Estimated by a model fitted to DFT

{"formula": "film of cubic Ti3AlC (100) on hexagonal Co (10-10)", "xc": "estimated r2SCAN+rVV10", "ideal work of separation [J m⁻²]": 4.03}
{"formula": "film of cubic TbTe (100) on cubic PrH2 (110)", "xc": "estimated r2SCAN+rVV10", "ideal work of separation [J m⁻²]": 1.04}